Estimates, from a fitted model

ML-estimated band gap energy [eV]:
Ce₄Hg₅Te₄S₇: 1.6
KTmHgSe₃: 2.4
SiV₄S₈: 0.47
GdCoSeO: 1.1
SrFe₂S₃: 0.21
BaSi₁.₇₅Ga₀.₂₅ (Pnma, orthorhombic): 0.76
Ga0.2Al0.8Na1.75Sb5.75Se11: 1.2
Cs₂Dy₂O₁₀Ti₃: 3.4